At the ML-r²SCAN+U level, Zn2MnF6 in P4_2/mnm, tetragonal shows a hole effective mass m_h* of 6.4 mₑ.
According to ML-r²SCAN, the (10-1) face of Zr9AlInGa2Ni4 in P1, triclinic has a surface formation energy of 1.80 J m⁻².